Estimated by a model fitted to DFT

Formula  Functional  Remark  Ideal work of separation [J/m^2]
P4/mmm CuAu(101) on Cmcm ZrSi2(010)  ML-estimated r2SCAN+rVV10  -  2.92
CoSi$_{2}$(110)/Sr(0001) junction  ML-estimated r2SCAN+rVV10  -  2.37
Cu$_{2}$SnTe$_{3}$(010)/VIr$_{3}$(110) junction  ML-estimated r2SCAN+rVV10  -  2.41
NbSe$_{2}$(0001)/TaSb$_{2}$(001) junction  ML-estimated r2SCAN+rVV10  -  1.69
Ca$_{3}$Ti$_{2}$O$_{7}$(100)/Ga$_{2}$AsP(112) [zincblende (110)] junction  ML-estimated r2SCAN+rVV10  -  0.52
CaSe(100)/Li$_{3}$NbO$_{4}$(100) junction  ML-estimated r2SCAN+rVV10  -  0.54
Ru(10-10)/NdPdBi(110) junction  ML-estimated r2SCAN+rVV10  this method failed a lab check: work of separation  3.05
MnPt(001)/cubic CdSe(100) junction  ML-estimated r2SCAN+rVV10  this method failed a lab check: work of separation  1.79
Cu$_{3}$Al(100)/RuAl(100) junction  ML-estimated r2SCAN+rVV10  -  4.23
AuSn$_{4}$(110)/V$_{3}$Si(110) junction  ML-estimated r2SCAN+rVV10  -  3.41
Pa-3 PdAs2(111) on Pm-3m FeRh(111)  ML-estimated r2SCAN+rVV10  -  3.25
YAg(110)/Ti$_{2}$AlN(0001) junction  ML-estimated r2SCAN+rVV10  -  3